Surrogate-model predictions

Formula; Method; Remark; Result
film of GaF3 (10-14) (R-3c) on Al2TiO5 (010) (Cmcm); surrogate r2SCAN+rVV10; -; ideal work of separation (W_sep) 1.48 J/m2
film of Ta (110) (Im-3m) on AlGaAs2 (112) (P-4m2) [zincblende (110)]; surrogate r2SCAN+rVV10; this method failed a lab check: work of separation; ideal work of separation (W_sep) 2.64 J/m2
Sr2TiO4 (001) (K2NiF4 structure)–La (001) interface; surrogate r2SCAN+rVV10; this method failed a lab check: a work of adhesion's change between two substrates; separation work 1.17 J/m2
P6222 NbSi2(10-10) on Fm-3m Li2Te(111); surrogate r2SCAN+rVV10; this method failed a lab check: work of separation; ideal work of separation (W_sep) 0.97 J/m2
film of LaGaO3 (100) (Pnma) on LaAlO3 (11-20) (R-3c); surrogate r2SCAN+rVV10; -; ideal work of separation (W_sep) 3.47 J/m2
P63mc GaN(10-10) on I41/a SrMoO4(001); surrogate r2SCAN+rVV10; -; ideal work of separation (W_sep) 0.86 J/m2
film of CuInSe2 (103) (I-42d) on AlInP2 (100) (P-4m2) [zincblende (110)]; surrogate r2SCAN+rVV10; -; ideal work of separation (W_sep) 0.96 J/m2
film of HfMo2 (110) (Fd-3m) on CoSi2 (110) (Fm-3m); surrogate r2SCAN+rVV10; -; ideal work of separation (W_sep) 5.06 J/m2
film of Ti2GaN (0001) (P63/mmc) on Mo2N (100) (I41/amd); surrogate r2SCAN+rVV10; -; ideal work of separation (W_sep) 4.73 J/m2
F-43m SiGe(110) on Pnma Bi2S3(100); surrogate r2SCAN+rVV10; -; ideal work of separation (W_sep) 1.08 J/m2
film of Co2FeAl (111) (Fm-3m) on ThSe2 (101) (Pnma); surrogate r2SCAN+rVV10; this method failed a lab check: work of separation; ideal work of separation (W_sep) 1.99 J/m2
P63mc CdS(10-10) on R-3 CrI3(0001); surrogate r2SCAN+rVV10; -; ideal work of separation (W_sep) 0.25 J/m2
film of Ni (100) (Fm-3m) on Pt6Si5 (001) (P21/m); surrogate r2SCAN+rVV10; -; ideal work of separation (W_sep) 4.61 J/m2
film of SrZnF4 (001) (I41/a) on CaHI (001) (P4/nmm); surrogate r2SCAN+rVV10; -; ideal work of separation (W_sep) 0.41 J/m2
film of Rh (110) (Fm-3m) on SrO (100) (Fm-3m); surrogate r2SCAN+rVV10; this method failed a lab check: work of separation; ideal work of separation (W_sep) 1.36 J/m2
film of Au (100) (Fm-3m) on Mg2SiO4 (101) (Pnma); surrogate r2SCAN+rVV10; this method failed a lab check: work of separation; ideal work of separation (W_sep) 1.04 J/m2
film of CoPt (101) (P4/mmm) on LiPd (10-10) (P-6m2); surrogate r2SCAN+rVV10; -; ideal work of separation (W_sep) 3.25 J/m2
film of NiSb2 (101) (Pnnm) on YP (100) (Fm-3m); surrogate r2SCAN+rVV10; -; ideal work of separation (W_sep) 0.84 J/m2
film of Pd3Sn (100) (Pm-3m) on IrGe (001) (Pnma); surrogate r2SCAN+rVV10; -; ideal work of separation (W_sep) 3.21 J/m2
CaSnO3 (001) (orthorhombic perovskite structure)–Zn (0001) interface; surrogate r2SCAN+rVV10; this method failed a lab check: a work of adhesion's change between two substrates; separation work 1.02 J/m2
Fm-3m Au(110) on Pa-3 MgSe2(110); surrogate r2SCAN+rVV10; this method failed a lab check: work of separation; ideal work of separation (W_sep) 1.19 J/m2
film of Mo5Si3 (110) (I4/mcm) on FePd (101) (P4/mmm); surrogate r2SCAN+rVV10; -; ideal work of separation (W_sep) 3.8 J/m2
film of FeNi3 (110) (Pm-3m) on HgIn (01-12) (R-3m); surrogate r2SCAN+rVV10; -; ideal work of separation (W_sep) 2.84 J/m2
I4/mmm MoSi2(110) on Pm-3m ZrRh3(110); surrogate r2SCAN+rVV10; -; ideal work of separation (W_sep) 4.75 J/m2